Machine-learning estimates, not calculations

HfO2 (Pca21), Mo_Hf-Zr_Hf pair by ML-HSE06 -> energy lowering upon pairing, Mo_Hf(-5) + Zr_Hf(-1) → Mo_Hf–Zr_Hf(-6) -0.19 eV
4H-SiC, 1NN complex of one Ni atom in an interstitial position with B on the Si sublattice by estimated HSE06 (remark: shallow levels aren't counted) -> 0/-1 charge-state transition energy above the VBM 1.89 eV